monoclinic Na<sub>5</sub>AgI<sub>6</sub> (C2/m); ML-r²SCAN+rVV10; density: 4.23 g/cm³
tetragonal Pd<sub>3</sub>Ca (P422); ML-r²SCAN+rVV10; density: 8.60 g/cm³
hexagonal CaRh<sub>2</sub>Ga (P6<sub>3</sub>/mmc); ML-DFT-PBEsol; density: 7.46 g/cm³
Y3Lu4Hf7Mg2N10 (Cm); ML-DFT-r2SCAN; density: 10.2 g/cm³